* In0.3125Al0.6875Sb0.75P0.25/AlGaAs (Al fraction 0.3125) heterostructure on a (001) In0.375Al0.625As substrate: ML-HSE06+SOC (remark: this method failed a lab check) Ev(In0.3125Al0.6875Sb0.75P0.25) - Ev(Al0.3125Ga0.6875As) 0.48 eV
* GaAsSb (Sb fraction 0.8125)/InGaSb (In fraction 0.5) heterostructure on a (001) GaAs substrate: ML-HSE06+SOC (remark: this method failed a lab check) Ev(GaAs0.1875Sb0.8125) - Ev(In0.5Ga0.5Sb) -0.33 eV
* InGaP (In fraction 0.4375)/InGaAs (In fraction 0.5) heterostructure on a (110) GaAs substrate: ML-HSE06+SOC (remark: this method failed a lab check) Ev(In0.4375Ga0.5625P) - Ev(In0.5Ga0.5As) -0.70 eV
* In0.1875Al0.8125N/Al0.875Ga0.125N on GaN(10−10): ML-HSE06+SOC (remark: this method failed a lab check) Ev(In0.1875Al0.8125N) - Ev(Al0.875Ga0.125N) 0.17 eV
* CdSSe (Se fraction 0.625)/In0.1875Al0.25Ga0.5625As0.25Sb0.75 heterostructure on a (001) InAs0.8125Sb0.1875 substrate: ML-HSE06+SOC (remark: this method failed a lab check) Ev(CdS0.375Se0.625) - Ev(In0.1875Al0.25Ga0.5625As0.25Sb0.75) -1.34 eV
* SiGe (Ge fraction 0.78125)/Si heterostructure on a (110) GaAs substrate: ML-HSE06+SOC (remark: this method failed a lab check) Ev(Si0.21875Ge0.78125) - Ev(Si) 0.45 eV
* Zn0.3125Mg0.6875Te/Hg0.125Cd0.875Te on MgTe(001): ML-HSE06+SOC (remark: this method failed a lab check) Ev(Zn0.3125Mg0.6875Te) - Ev(Hg0.125Cd0.875Te) -0.53 eV
* InGaP (In fraction 0.625)/In0.0625Ga0.9375As0.0625P0.9375 heterostructure on a (110) AlAs0.875P0.125 substrate: ML-HSE06+SOC (remark: this method failed a lab check) Ev(In0.625Ga0.375P) - Ev(In0.0625Ga0.9375As0.0625P0.9375) -0.05 eV
* HgTe/HgZnTe (Hg fraction 0.6875) heterostructure on a (001) CdTe substrate: ML-HSE06+SOC (remark: this method failed a lab check) Ev(HgTe) - Ev(Hg0.6875Zn0.3125Te) 0.05 eV
* GaAsSb (Sb fraction 0.5)/InGaP (In fraction 0.875) heterostructure on a (001) GaAs substrate: ML-HSE06+SOC (remark: this method failed a lab check) Ev(GaAs0.5Sb0.5) - Ev(In0.875Ga0.125P) 0.96 eV
* InGaAs (In fraction 0.8125)/MgS0.375Se0.4375Te0.1875 heterostructure on a (001) ZnTe substrate: ML-HSE06+SOC (remark: this method failed a lab check) Ev(In0.8125Ga0.1875As) - Ev(MgS0.375Se0.4375Te0.1875) 1.26 eV
* GaSb/In0.125Al0.875As0.4375Sb0.5625 heterostructure on a (110) GaSb substrate: ML-HSE06+SOC (remark: this method failed a lab check) Ev(GaSb) - Ev(In0.125Al0.875As0.4375Sb0.5625) 0.58 eV
* In0.3125Ga0.6875As0.9375P0.0625/AlAsP (P fraction 0.25) heterostructure on a (001) In0.125Ga0.875As substrate: ML-HSE06+SOC (remark: this method failed a lab check) Ev(In0.3125Ga0.6875As0.9375P0.0625) - Ev(AlAs0.75P0.25) 0.65 eV
* InAs0.8125Sb0.1875/In0.3125Al0.6875As0.6875Sb0.3125 on In0.75Al0.25As(001): ML-HSE06+SOC (remark: this method failed a lab check) Ev(InAs0.8125Sb0.1875) - Ev(In0.3125Al0.6875As0.6875Sb0.3125) 0.30 eV
* In0.375Ga0.625As/Hg0.0625Zn0.125Cd0.8125Se on InP(110): ML-HSE06+SOC (remark: this method failed a lab check) Ev(In0.375Ga0.625As) - Ev(Hg0.0625Zn0.125Cd0.8125Se) 0.70 eV
* Ge/Hg0.0625Zn0.9375Se0.875Te0.125 heterostructure on a (001) GaAs substrate: ML-HSE06+SOC (remark: this method failed a lab check) Ev(Ge) - Ev(Hg0.0625Zn0.9375Se0.875Te0.125) 1.11 eV
* InP/ZnMgSe (Zn fraction 0.25) heterostructure on a (001) InP substrate: ML-HSE06+SOC (remark: this method failed a lab check) Ev(InP) - Ev(Zn0.25Mg0.75Se) 1.07 eV
* SiGe (Ge fraction 0.28125)/SiGe (Ge fraction 0.40625) heterostructure on a (001) Si0.0625Ge0.9375 substrate: ML-HSE06+SOC (remark: this method failed a lab check) Ev(Si0.71875Ge0.28125) - Ev(Si0.59375Ge0.40625) -0.06 eV
* InGaAs (In fraction 0.75)/InAlAs (In fraction 0.5) heterostructure on a (001) InAs substrate: ML-HSE06+SOC (remark: this method failed a lab check) Ev(In0.75Ga0.25As) - Ev(In0.5Al0.5As) 0.18 eV
* In0.4375Ga0.5625As0.9375Sb0.0625/HgZnSe (Hg fraction 0.375) heterostructure on a (110) GaAs substrate: ML-HSE06+SOC (remark: this method failed a lab check) Ev(In0.4375Ga0.5625As0.9375Sb0.0625) - Ev(Hg0.375Zn0.625Se) 0.71 eV
* In0.6875Ga0.3125As0.8125Sb0.1875/AlAsSb (Sb fraction 0.625) heterostructure on a (001) GaAs substrate: ML-HSE06+SOC (remark: this method failed a lab check) Ev(In0.6875Ga0.3125As0.8125Sb0.1875) - Ev(AlAs0.375Sb0.625) 0.15 eV
* AlAs/GaAsSb (Sb fraction 0.3125) heterostructure on a (110) InP substrate: ML-HSE06+SOC (remark: this method failed a lab check) Ev(AlAs) - Ev(GaAs0.6875Sb0.3125) -0.79 eV
* GaAs/GaAs0.3125P0.6875 on GaAs(110): ML-HSE06+SOC (remark: this method failed a lab check) Ev(GaAs) - Ev(GaAs0.3125P0.6875) 0.21 eV
* Al0.125Ga0.875As0.5625Sb0.4375/InAlAs (In fraction 0.875) heterostructure on a (001) GaSb substrate: ML-HSE06+SOC (remark: this method failed a lab check) Ev(Al0.125Ga0.875As0.5625Sb0.4375) - Ev(In0.875Al0.125As) 0.44 eV
* GaAsP (P fraction 0.875)/InAlP (In fraction 0.1875) heterostructure on a (001) Al0.75Ga0.25As substrate: ML-HSE06+SOC (remark: this method failed a lab check) Ev(GaAs0.125P0.875) - Ev(In0.1875Al0.8125P) 0.59 eV
* GaSb/In0.5Ga0.5As0.375Sb0.625 heterostructure on a (001) Ge substrate: ML-HSE06+SOC (remark: this method failed a lab check) Ev(GaSb) - Ev(In0.5Ga0.5As0.375Sb0.625) 0.17 eV
* In0.1875Ga0.8125As0.3125Sb0.6875/MgSeTe (Te fraction 0.0625) heterostructure on a (001) In0.875Al0.125As substrate: ML-HSE06+SOC (remark: this method failed a lab check) Ev(In0.1875Ga0.8125As0.3125Sb0.6875) - Ev(MgSe0.9375Te0.0625) 2.04 eV
* AlSb/In0.125Al0.75Ga0.125As0.125Sb0.875 heterostructure on a (001) GaP0.3125Sb0.6875 substrate: ML-HSE06+SOC (remark: this method failed a lab check) Ev(AlSb) - Ev(In0.125Al0.75Ga0.125As0.125Sb0.875) -0.06 eV
* InAsSb (Sb fraction 0.25)/In0.625Al0.375As0.1875P0.8125 heterostructure on a (001) Al0.875Ga0.125Sb substrate: ML-HSE06+SOC (remark: this method failed a lab check) Ev(InAs0.75Sb0.25) - Ev(In0.625Al0.375As0.1875P0.8125) 0.42 eV
* ZnCdS (Zn fraction 0.5)/SiGe (Ge fraction 0.84375) heterostructure on a (001) Si0.72Ge0.28 substrate: ML-HSE06+SOC (remark: this method failed a lab check) Ev(Zn0.5Cd0.5S) - Ev(Si0.15625Ge0.84375) -1.92 eV
* Hg0.6875Zn0.3125S0.1875Se0.8125/ZnTe heterostructure on a (110) CdSe0.75Te0.25 substrate: ML-HSE06+SOC (remark: this method failed a lab check) Ev(Hg0.6875Zn0.3125S0.1875Se0.8125) - Ev(ZnTe) -0.26 eV
* GaAsSb (Sb fraction 0.5625)/In0.6875Ga0.3125As0.9375Sb0.0625 heterostructure on a (001) InP substrate: ML-HSE06+SOC (remark: this method failed a lab check) Ev(GaAs0.4375Sb0.5625) - Ev(In0.6875Ga0.3125As0.9375Sb0.0625) 0.28 eV